Surrogate-model predictions

film of cubic ZnAl2O4 (110) on rock-salt MgO (100) by surrogate r2SCAN+rVV10 → interfacial work of separation 1.1 J m⁻²
film of tetragonal AgAlSe2 (101) on zinc-blende ZnTe (100) by surrogate r2SCAN+rVV10 → interfacial work of separation 0.6 J m⁻²
film of β-Mo2N (100) on orthorhombic ThSe2 (001) by surrogate r2SCAN+rVV10 (remark: this method failed a lab check: work of separation) → interfacial work of separation 1.9 J m⁻²
P6/mmm CoSn(20-21) on Pm-3m ZrRu(100) by surrogate r2SCAN+rVV10 → interfacial work of separation 3.4 J m⁻²
film of cubic TaN (100) on double perovskite Ca3WO6 (010) by surrogate r2SCAN+rVV10 (remark: this method failed a lab check: work of separation) → interfacial work of separation 2.2 J m⁻²
film of cubic GaAs (110) on orthorhombic Bi2S3 (100) by surrogate r2SCAN+rVV10 → interfacial work of separation 0.4 J m⁻²
film of rhombohedral CaCN2 (01-12) on cubic CsAu (110) by surrogate r2SCAN+rVV10 → interfacial work of separation 0.4 J m⁻²
film of cubic TaC (100) on cubic YP (100) by surrogate r2SCAN+rVV10 → interfacial work of separation 1.1 J m⁻²
Pnma PtSi(101) on I4/mmm VNi3(101) by surrogate r2SCAN+rVV10 → interfacial work of separation 5.1 J m⁻²
film of orthorhombic LaRh (001) on hexagonal Zr (0001) by surrogate r2SCAN+rVV10 → interfacial work of separation 2.9 J m⁻²
film of hexagonal Nb5N6 (10-10) on hexagonal Mg (10-10) by surrogate r2SCAN+rVV10 → interfacial work of separation 2.5 J m⁻²
film of rhombohedral MoB2 (10-11) on orthorhombic RuB2 (001) by surrogate r2SCAN+rVV10 → interfacial work of separation 4.3 J m⁻²
film of tetragonal ZnSnAs2 (110) on perovskite LaLuO3 (001) by surrogate r2SCAN+rVV10 → interfacial work of separation 1.3 J m⁻²
film of orthorhombic Ru5Si3 (100) on hexagonal TaSi2 (0001) by surrogate r2SCAN+rVV10 → interfacial work of separation 4.9 J m⁻²
film of tetragonal Nb4O5 (100) on orthorhombic Sb2Se3 (100) by surrogate r2SCAN+rVV10 (remark: this method failed a lab check: work of separation) → interfacial work of separation 2 J m⁻²
Pt(111) on LaAlO3(11−20) (rhombohedral perovskite structure) by surrogate r2SCAN+rVV10 (remark: this method failed a lab check: a work of adhesion's change between two substrates) → interfacial work of separation 1.3 J m⁻²
film of cubic ZrC (100) on hexagonal LaCu2 (10-11) by surrogate r2SCAN+rVV10 → interfacial work of separation 2 J m⁻²
film of orthorhombic SrNbO3 (010) on orthorhombic Cs2S3 (010) by surrogate r2SCAN+rVV10 (remark: this method failed a lab check: work of separation) → interfacial work of separation 1.3 J m⁻²
film of hexagonal WC (11-20) on hexagonal Cd (10-10) by surrogate r2SCAN+rVV10 → interfacial work of separation 2.3 J m⁻²
P63/mmc Ti(10-10) on Cmcm LaRh(010) by surrogate r2SCAN+rVV10 → interfacial work of separation 2.6 J m⁻²
R-3c Zr3O(10-11) on Pm-3m Ni3Si(110) by surrogate r2SCAN+rVV10 → interfacial work of separation 4.4 J m⁻²
P63/mmc Pt2Si3(10-10) on Pm-3m ZrIr3(100) by surrogate r2SCAN+rVV10 → interfacial work of separation 4.7 J m⁻²
film of δ-Ni2Si (101) on fcc Pd (100) by surrogate r2SCAN+rVV10 → interfacial work of separation 4.2 J m⁻²
film of trigonal Sc2C (0001) on cubic AcH2 (111) by surrogate r2SCAN+rVV10 → interfacial work of separation 1.6 J m⁻²
film of tetragonal Nb4O5 (100) on cubic CuBr (110) by surrogate r2SCAN+rVV10 (remark: this method failed a lab check: work of separation) → interfacial work of separation 1.7 J m⁻²
film of tetragonal ZrSiS (001) on bcc Cr (100) by surrogate r2SCAN+rVV10 → interfacial work of separation 1.5 J m⁻²
film of cubic La (100) on cubic LuMg (100) by surrogate r2SCAN+rVV10 → interfacial work of separation 2.3 J m⁻²
film of MAX-phase Ti2GaN (0001) on D022 NbGa3 (112) by surrogate r2SCAN+rVV10 → interfacial work of separation 4 J m⁻²
CaTiO3 (001) covered by Pd (111) by surrogate r2SCAN+rVV10 (remark: this method failed a lab check: a work of adhesion's change between two substrates) → interfacial work of separation 1.2 J m⁻²
film of cubic BaTe (100) on tetragonal K2PtCl4 (001) by surrogate r2SCAN+rVV10 → interfacial work of separation 0.2 J m⁻²
P63/mmc Mg(0001) on Cmcm ZrGe2(021) by surrogate r2SCAN+rVV10 → interfacial work of separation 1.6 J m⁻²
film of bcc Nb (111) on tetragonal Sr4P2O (101) by surrogate r2SCAN+rVV10 (remark: this method failed a lab check: work of separation) → interfacial work of separation 1.7 J m⁻²